Note: every value here is a machine-learned estimate of the named method's result; none was calculated or measured. Some random noise has been added.

Entry for the In(101)/CoSi2(110) (fluorite type) junction incorporating 14.1 C atoms per square nanometre (remark: not checked against measurements): surrogate r2SCAN relaxed adhesion energy (work per area to split the interface, minimized over which surface keeps the impurity) = 1.2 J/m^2.
The table lists the surrogate r2SCAN+rVV10 relaxed film-substrate work of separation for Sb(0001) on CoSi2(111) (fluorite type) with 0.57 ML of S trapped beneath the film (remark: this method has passed no lab check, and failed one on pairs that react) as about 0.53 J/m^2.
According to surrogate r2SCAN+rVV10, the film-substrate work of separation (including relaxation, with the impurity remaining on the surface where it is more stable) for Au(111)/La2O3(0001) (A-type sesquioxide type) with Ti impurities at 1.1e15 cm⁻² between film and substrate (remark: this method failed a lab check: a work of adhesion's change between two substrates) equals 2.48 J/m^2.
If you need the relaxed work of separation (impurity left on the energetically preferred surface) for Ba(110) on TiC(110) (rock salt type) with 7.6 Si atoms per square nanometre between them (remark: not checked against measurements), surrogate r2SCAN gives 1.7 J/m^2.
Our surrogate r2SCAN+rVV10 estimate of the relaxed interfacial work of separation for Ag(111) on Ru-terminated RuSi(111) (caesium chloride type) with an amount of Mg equivalent to 1.33 ML between them (remark: this method has passed no lab check, and failed one on pairs that react) is 2.22 J/m^2.
Entry for NiSi2(110) (fluorite type) coated with NiAl(110), with O at an areal density of 11.7 nm^-2 at the boundary (remark: this method has passed no lab check, and failed one on pairs that react): surrogate r2SCAN+rVV10 relaxed work of separation (impurity left on the energetically preferred surface) = 1.0 J/m^2.
The short answer is that the surrogate r2SCAN+rVV10 relaxed work of separation (impurity left on the energetically preferred surface) for ZrN(110) (rock salt type) coated with Cu(111), with O at an areal density of 6.8 nm^-2 at the boundary (remark: this method has passed no lab check, and failed one on pairs that react) is 0.7 J/m^2.
For the Rh(111)-on-Al2O3(0001) (corundum structure) interface carrying 0.46 ML of Cl (remark: this method failed a lab check: a work of adhesion's change between two substrates), the work of separation (relaxed separated slabs minus the joined interface, per unit area, with the impurity on its preferred side) at the surrogate r2SCAN+rVV10 level of theory is 0.6 J/m^2.
Evaluating the relaxed work of separation (impurity left on the energetically preferred surface) for Ce(111) on MoB(110) (α-MoB type) with 4.0 atoms of B per square nanometre between them (remark: this method has passed no lab check, and failed one on pairs that react) with surrogate r2SCAN+rVV10 gives 3.9 J/m^2.
